ML-r2SCAN+rVV10 with HSE06 band edges predicts that a Fe(110)/MgAl$_2$O$_4$(001) (spinel structure) stack has an electron barrier of 3.01 eV.

ML-r2SCAN+rVV10 with HSE06 band edges gives an Ag(111)/NaCl(001) (rock salt structure) stack an electron barrier of 2.92 eV.

ML-r2SCAN+rVV10 with HSE06 band edges predicts that a Li(110)/CaF$_2$(111) (fluorite structure) stack has an electron barrier of 1.76 eV.

ML-r2SCAN+rVV10 with HSE06 band edges gives a Pt(111)/Y$_2$O$_3$(110) (bixbyite structure) stack an electron barrier of 3.10 eV.

ML-r2SCAN+rVV10 with HSE06 band edges gives a Bi(0001)/Zr-terminated SrZrO$_3$(010) (orthorhombic perovskite structure) stack an electron barrier of 2.63 eV.

ML-r2SCAN+rVV10 with HSE06 band edges predicts that a W(110)/Sr$_2$TiO$_4$(001) (K2NiF4 structure) stack has an electron barrier of -0.19 eV.

ML-r2SCAN+rVV10 with HSE06 band edges gives a Rh(001)/Y$_2$O$_3$(110) (bixbyite structure) stack an electron barrier of 2.64 eV.

ML-r2SCAN+rVV10 with HSE06 band edges gives Pt(001) on NaTaO3(001) (orthorhombic perovskite structure) an electron barrier of 0.96 eV.